# Predictions of a model fitted to DFT for real and hypothetical materials (not calculations)

With ML-r2SCAN with HSE06 band edges, we obtain for F on O's site in MgSn(BO3)2 (R-3) (remark: further charges may be stable) a transition level above valence band (0/-1) of 4.9 eV.

With ML-DFT (r2SCAN), we obtain for the (101) surface of NbFe2V6N9 (C2/m) an adsorption energy of CO by r2SCAN of -1.2 eV.

With ML-DFT (r2SCAN), we obtain for W3Ta2HfMgLi2O18 (P3) a static dielectric constant of 29.

With ML-r2SCAN with HSE06 band edges, we obtain for a missing nitrogen atom in Ga2InN3 (Cc) (at the chemical potential limit most favorable to the defect) (remark: further charges may be stable) a formation energy with Fermi level in mid gap of 0.8 eV.

With ML-DFT (r2SCAN), we obtain for the (10-11) surface of Zr2MgC (P63/mmc) a work function of 3.6 eV.

With ML-GW (G0W0@HSE06), we obtain for Nb3ZrLaO11 (C2) an estimated band gap of 5.4 eV.

Calculations on InScZnTe3 (P21/m) with ML-r2SCAN+rVV10 yield a bulk modulus of 28 GPa.

With ML-DFT (r2SCAN), we obtain for Y6NpO12 (R-3) (remark: without LO-TO splitting) a highest zone-center phonon frequency of 706 cm⁻¹.